These calculated values have been blurred a little, so none is exact.

Q: What is the approximate PBE0 (+/0) level relative to the valence band maximum for Al on B's site next to a vacancy of N in h-BN (P63/mmc)? A: 3.0 eV.
Checked the approximate r2SCAN+rVV10 with HSE06 band edges φ_Bp for monolayer PdS2 on Ag(100) (remark: this method failed a lab check: a barrier's change between two contacts, against spectra) and got about 1.82 eV.
For Sn_Si at the a-Ti₀.₅₀Si₀.₅₀/Si contact (plane 3, site 1, 4 Si neighbours, sample 17), the change in electron Schottky barrier height at the approximate r2SCAN (VASP, unrelaxed, k points: 4, spin orbit: False) level of theory is 0.06 eV.
Result for a vertical HfSe₂/PtTeSe heterostructure of monolayers, approximate r2SCAN+rVV10 with HSE06 band edges level, electron barrier from the bottom layer into the top layer: 0.0 eV.
The metastable (0/-) level's depth below the conduction band minimum for the Ge(Y)-Si(Y) complex in cubic yttrium(III) oxide (Ia3̄, no. 206), according to approximate HSE06, is 0.58 eV.
